ML-r2SCAN+rVV10 gives melt-quenched amorphous C0.58Si0.32N0.1 (2.441 g/cm3) (remark: a learned potential made the glass) a Young's modulus of 201 GPa.
ML-r2SCAN+rVV10 gives melt-quenched amorphous Al0.64La0.22Nb0.14O1.64 (remark: a learned potential made the glass) a Young's modulus of 112 GPa.
ML-r2SCAN+rVV10 predicts that melt-quenched amorphous Te0.84Zn0.09Si0.04Hf0.03O1.91 (remark: a learned potential made the glass) has a Young's modulus of 47.5 GPa.
ML-r2SCAN+rVV10 predicts that melt-quenched amorphous HfYAlOxNy (Hf:Y:Al = 58:22:20, O:N = 92:8) (remark: a learned potential made the glass) has a Young's modulus of 142 GPa.
ML-r2SCAN predicts that a-Mg43Ta57 (remark: a learned potential made the glass; the modulus is about 15% above a fully relaxed glass's) has a Young's modulus of 84 GPa.
ML-r2SCAN+rVV10 predicts that melt-quenched amorphous Al62H27N11 (2.315 g/cm3) (remark: a learned potential made the glass) has a Young's modulus of 115 GPa.
ML-r2SCAN+rVV10 gives melt-quenched amorphous B0.4N0.32Si0.28 (2.459 g/cm3) (remark: a learned potential made the glass) a Young's modulus of 185 GPa.
ML-r2SCAN+rVV10 gives amorphous Zn58Ba23Al19 oxide (remark: a learned potential made the glass) a Young's modulus of 67 GPa.
ML-r2SCAN+rVV10 gives melt-quenched amorphous Ge11Se8Si24Te57 (remark: a learned potential made the glass) a Young's modulus of 17.5 GPa.
ML-r2SCAN gives a-Co75Nb15Zr10 (remark: a learned potential made the glass; the modulus is about 15% above a fully relaxed glass's) a Young's modulus of 143 GPa.
ML-r2SCAN+rVV10 predicts that amorphous Pb47Ag32Na21 oxide (remark: a learned potential made the glass) has a Young's modulus of 36.7 GPa.
ML-r2SCAN+rVV10 gives melt-quenched amorphous Hf0.66Te0.34O2 (remark: a learned potential made the glass) a Young's modulus of 94 GPa.
ML-r2SCAN+rVV10 gives melt-quenched amorphous C–H (97 at.% C and 3 at.% H, 2.424 g/cm3) (remark: a learned potential made the glass) a Young's modulus of 330 GPa.
ML-r2SCAN predicts that a-B16Co40Fe44 (remark: a learned potential made the glass; the modulus is about 15% above a fully relaxed glass's) has a Young's modulus of 171 GPa.
ML-r2SCAN+rVV10 gives melt-quenched amorphous Ge0.5In0.45La0.05O1.75 (remark: a learned potential made the glass) a Young's modulus of 89 GPa.
ML-r2SCAN predicts that amorphous P77B16Co7 (remark: a learned potential made the glass; the modulus is about 15% above a fully relaxed glass's) has a Young's modulus of 76 GPa.
ML-r2SCAN+rVV10 predicts that melt-quenched amorphous ScBPOxNy (Sc:B:P = 54:39:7, O:N = 65:35) (remark: a learned potential made the glass) has a Young's modulus of 114 GPa.
ML-r2SCAN+rVV10 gives melt-quenched amorphous As30Se38Si32 (remark: a learned potential made the glass) a Young's modulus of 23.0 GPa.
ML-r2SCAN+rVV10 predicts that melt-quenched amorphous Zn0.34Sn0.32Ga0.19Al0.15O1.49 (remark: a learned potential made the glass) has a Young's modulus of 118 GPa.
ML-r2SCAN+rVV10 predicts that amorphous Al55B29Si16 oxide (remark: a learned potential made the glass) has a Young's modulus of 94 GPa.
ML-r2SCAN+rVV10 gives melt-quenched amorphous Si0.42Li0.26B0.17Al0.15O1.45 (remark: a learned potential made the glass) a Young's modulus of 64 GPa.
ML-r2SCAN+rVV10 predicts that amorphous C42Si58 at 2.441 g/cm³ (remark: a learned potential made the glass) has a Young's modulus of 187 GPa.
ML-r2SCAN+rVV10 gives amorphous Al70Mo17Sn13 oxide (remark: a learned potential made the glass) a Young's modulus of 134 GPa.
ML-r2SCAN+rVV10 predicts that amorphous Al59Hf27Si14 oxide (remark: a learned potential made the glass) has a Young's modulus of 139 GPa.